amorphous Fe61La39 oxide by ML-r²SCAN+rVV10 (remark: a learned potential made the glass) → volumetric mass density 5.8 g/cc
hexagonal Ta2GaC(0001)/tetragonal CdZnTe2(001) [zincblende (100)] interface by ML-r²SCAN+rVV10 with HSE06 band edges (remark: this method failed a lab check) → electron Schottky barrier 0.7 eV